Machine-learning estimates for real and hypothetical materials (not first-principles results).

Calculations on crystalline TaPbN2 on HfO2 with ML-r²SCAN (remark: a learned potential made the glass; this method failed a lab check) yield an eWF of 4.2 eV. Calculations on MoTi on amorphous ZrO2 with 7 O/nm² between them with ML-r²SCAN (remark: a learned potential made the glass; this method failed a lab check) yield an eWF of 3.8 eV.